## orthorhombic Na₂MgO₅ (No. 63)
ML-r2SCAN+U shifted to the HSE06 gap results
birefringence Δn at long wavelengths: 0.14

## orthorhombic Ra₂LiPO₂N₂ (No. 36)
ML-r2SCAN+U results
electron effective mass along the c axis: 0.5 m_e

## tetragonal Mn₂Co₂CaO₈ (No. 82)
ML-r²SCAN results
largest site-resolved magnetic moment: 2.6 μB

## Sc3FeLu7 (Cmcm)
ML-r²SCAN results
characteristic Debye temperature Θ: 216 K